All results below come from a machine-learned surrogate that estimates what the named method would give; none is a calculation or measurement. Some random noise has been added.

The estimated HSE06 number for the pairing energy (energy cost of separating the pair) for neutral defects of a Cl–Bi defect pair (Cl_{Si}–Bi_{Si}) in Si is 1.58 eV.
In the estimated HSE06 description of fluorine at an interstitial site bound to a vacant site bordered by two Mg in substitutional positions in Si (remark: all defects neutral), the stepwise interstitial binding energy is 3.2 eV.
This section concerns the Hf_i defect added to a dopant-vacancy complex of composition Be4V in diamond cubic Si (Fd3̄m), whose trap binding energy (last interstitial only, all species neutral, positive if trapped) in estimated HSE06 is 2.63 eV.
Estimated HSE06 predicts the stepwise interstitial binding energy for α-Ge containing an interstitial niobium atom attached to the dopant-decorated vacancy Sb3V (remark: all defects neutral) to be 1.8 eV.
Our estimated HSE06 estimate of the binding energy (positive if they attract) (between neutral defects) for a carbon–titanium defect pair (C_i–Ti_Ge) in α-germanium is about 2.1 eV.
Going by estimated HSE06, the full dissociation energy (cost of separating the cluster into a vacancy and individual dopants, all neutral) for a dopant-vacancy complex of composition Sb3InV in Si (silicon) should be 6.4 eV.
Here the binding energy for neutral defects (energy cost of separating the pair) for a defect pair of zirconium replacing silicon and manganese replacing silicon (Zr_Si–Mn_Si) in zinc-blende GeSi (F4̄3m, an ordered alloy) is given by estimated HSE06 as 0.55 eV.
Estimated HSE06 complex binding energy for neutral pair from neutral constituents (positive means attraction) for the Y-Nb pair (Y_Si–Nbᵢ) in zinc-blende SiGe (ordered alloy): 2.31 eV.
With estimated HSE06, the total cluster binding energy for a single TeGa2V defect in diamond cubic Si (Fd-3m) (remark: all defects neutral) is 5.5 eV.
Within the estimated HSE06 approximation, the incremental binding energy (separate cluster and interstitial minus the combined complex, all neutral) for the chlorine interstitial attached to a vacancy with two Zn on neighbouring lattice sites in silicon (Si) takes the value 4.7 eV.
The entry for interstitial F next to interstitial Mn in zinc-blende SiGe (F-43m, an ordered alloy) records the estimated HSE06 pairing energy (positive means attraction) for neutral defects as about 0.2 eV.
Method: estimated HSE06; property: binding energy of the added interstitial; structure: the complex formed when an interstitial titanium atom joins a vacancy decorated with two Al on adjacent substitutional sites in diamond-cubic Ge (Fd-3m) (remark: all defects neutral); value: about 2.6 eV.
The estimated HSE06 data give the binding energy of the added interstitial for one molybdenum atom in an interstitial position bound to the Al3V cluster in Si (remark: all defects neutral) as 2.60 eV.
With exchange and correlation described by estimated HSE06, the total complex binding energy (summed formation energies of the neutral constituents minus that of the neutral cluster) for a complex of one vacancy and three S and one Sn on adjoining lattice sites in diamond-cubic Ge (Fd-3m) is 6.71 eV.
Going by estimated HSE06, the interstitial trapping energy for the complex formed when interstitial lithium joins a cluster of two Bi substituted next to a vacancy in α-Ge (remark: all defects neutral) should be 1.4 eV.
Q: What is the estimated HSE06 interstitial trapping energy (energy before capture minus energy after, neutral charge states throughout) for diamond cubic Si (Fd-3m) containing an interstitial zinc atom attached to a complex of one vacancy and three Be on adjoining lattice sites? A: 3.5 eV.
Applied to substitutional Mn paired with a Cl interstitial defect in α-Ge, estimated HSE06 gives the pair binding energy (neutral defects, positive = bound) as 0.91 eV.
